Estimates, from a fitted model

Columns: ML-estimated tensile modulus [GPa]; ML-estimated Debye temperature Θ_D [K]; ML-estimated thermal conductivity [W/(m K)]; ML-estimated heat of formation [eV/atom]
MnNb, 228 433 43 -0.14
Ta<sub>0.01</sub>V<sub>0.99</sub>C, 458 935 41 -0.55
Ti<sub>0.3</sub>V<sub>0.7</sub>C, 478 936 29 -0.67
Al<sub>3</sub>Li, 88 504 120 -0.12
Ti<sub>0.38</sub>Ta<sub>0.53</sub>V<sub>0.09</sub>C<sub>0.8</sub>N<sub>0.2</sub>, 479 606 18 -0.95
Na2Ti2O5, 120 525 2.9 -2.89
Sn<sub>2</sub>Nd<sub>2</sub>S<sub>7</sub>, 82 293 1.1 -1.40
Ga<sub>1.87</sub>Sn<sub>0.13</sub>O<sub>3</sub>, 209 540 6.6 -2.21
Co<sub>2</sub>ScZnSb<sub>2</sub>, 140 329 10 -0.48
Mo<sub>2</sub>MgC, 228 441 26 -0.14
Ni0.98In0.02, 207 448 120 -0.01
Ti<sub>3</sub>Si<sub>0.37</sub>Ge<sub>0.63</sub>C<sub>2</sub>, 317 729 32 -0.90
Ti<sub>0.3648</sub>Nb<sub>0.0152</sub>Ta<sub>0.53</sub>V<sub>0.09</sub>C (Fm-3m, no. 225), 507 663 19 -0.82
Pd0.96Rh0.04, 136 278 59 0.00
Sn<sub>0.9</sub>Ti<sub>0.1</sub>O, 61 278 1.9 -1.61
Au<sub>2</sub>Si<sub>0.3</sub>O<sub>2.7</sub>, 82 226 3.9 -0.46
CaHfSe3, 75 240 1.3 -1.78
NaNbRb<sub>2</sub>S<sub>4</sub>, 20.4 180 0.9 -1.36
Mn<sub>4</sub>Pd<sub>0.4</sub>In<sub>10.6</sub>, 86 231 13 -0.07
HfIr, 159 233 41 -0.98
MoLu<sub>2</sub>O<sub>6</sub>, 155 365 3.1 -3.10
Er0.667Y0.6136P0.0534Lu0.667Ti2O7, 253 525 1.6 -3.60
CuHg, 54 158 80 0.00
Os2Ta, 366 333 17 -0.16
In0.1Bi0.9H2, 21.6 150 2.9 0.13
Hf<sub>1.55</sub>Ti<sub>0.45</sub>O<sub>4</sub>, 246 472 3.1 -3.66
Ba0.42Cr4Sb11.29Sn0.71, 93 244 1.7 -0.16
PdCd<sub>2</sub>, 71 206 80 -0.35
Zn5Ni4Pt, 162 361 120 -0.35
Cu<sub>4</sub>Sb, 104 267 43 0.00
La<sub>0.8</sub>Y<sub>0.2</sub>C<sub>0.97</sub>, 96 295 2.8 -0.43